Values estimated by a neural network (not calculations)

Crystal; Space group; Case; Functional; E_f [eV]
tetragonal AgPd₅Ni₄; P4/mmm; neutral point defect V_Ag, Ag-rich; ML-r²SCAN; 0.94